{"formula": "Rh2Mg5", "sg": "Pbam", "xc": "ML-DFT-r2SCAN", "volume-specific absorption cross-section σ_abs/V of a small sphere in H₂O (700–1350 nm) [μm²/μm³]": 5.44}
{"formula": "Sr4V2Cu3", "sg": "Pmma", "xc": "ML-DFT-r2SCAN", "reflectance at a wavelength of 650 nm [%]": 54.5}
{"formula": "Im-3m Na (100) on R-3m KYS2 (0001)", "xc": "ML-r²SCAN+rVV10 with HSE06 band edges", "remark": "this method failed a lab check", "Φ_Bp [eV]": 2.02}
{"formula": "Zn17Co3O20", "sg": "I4/m", "xc": "ML-DFT-HSE06", "predicted direct gap E_g^dir [eV]": 2.69}
{"formula": "Ti5Nb2GaPdRu7", "sg": "P1", "xc": "ML-DFT-r2SCAN", "elastic constant C33 [GPa]": 350}
{"formula": "ordered Mg0.75Zn0.25Te", "sg": "P-43m", "xc": "ML-r²SCAN+rVV10 and r²SCAN", "k²_max (thickness-shear mode) [%]": 0.7}
{"formula": "Ba3TiSn2O9", "sg": "C2", "xc": "ML-r²SCAN+U and PBEsol+U", "ω_LO,max [cm^-1]": 728}
{"formula": "Sr4Si3Ni2Ge", "sg": "P2", "xc": "ML-DFT-r2SCAN", "imaginary part of the dielectric constant due to interband transitions at 1.25 eV": 16.1}